Predictions of a model fitted to DFT

When melt-quenched amorphous PbSeS (atomic ratio Pb:Se:S = 34:12:54) is calculated with ML-r2SCAN meta-GGA (remark: a learned potential made the glass), the static k value is 21.5.

When amorphous Sn38In35Ga27 oxide is calculated with ML-r2SCAN meta-GGA (remark: a learned potential made the glass), the static k value is 14.6.

When melt-quenched amorphous Al24Y13Zn3.7O59.3 is calculated with ML-r2SCAN meta-GGA (remark: a learned potential made the glass), the static k value is 12.1.

When melt-quenched amorphous GeSiTeSe (atomic ratio Ge:Si:Te:Se = 35:11:16:38) is calculated with ML-r2SCAN meta-GGA (remark: a learned potential made the glass), the static k value is 16.6.

We ran ML-r2SCAN meta-GGA on melt-quenched amorphous Al19.1Si14.1P2.9O64 (remark: a learned potential made the glass) and found that its static k value is 5.64.

When a-TaGa (atomic ratio Ta:Ga = 59:41) is calculated with ML-r2SCAN meta-GGA (remark: a learned potential made the glass), the static k value is 18.3.

We ran ML-r2SCAN meta-GGA on amorphous As49Ba31Ti11Bi9 oxide (remark: a learned potential made the glass) and found that its static k value is 12.7.

We ran ML-r2SCAN meta-GGA on amorphous Si51Ca17B17Fe15 oxide (remark: a learned potential made the glass) and found that its static k value is 6.30.

We ran ML-r2SCAN meta-GGA on melt-quenched amorphous Al37Ba8.1O37.3N17.6 (remark: a learned potential made the glass) and found that its static k value is 10.5.

When amorphous Si27Te39Se34 is calculated with ML-r2SCAN meta-GGA (remark: a learned potential made the glass), the static k value is 8.8.

We ran ML-r2SCAN meta-GGA on melt-quenched amorphous Hf23.8Al10.3Sr1.4O64.5 (remark: a learned potential made the glass) and found that its static k value is 16.0.

We ran ML-r2SCAN meta-GGA on melt-quenched amorphous GeSbSe (atomic ratio Ge:Sb:Se = 44:34:22) (remark: a learned potential made the glass) and found that its static k value is 29.6.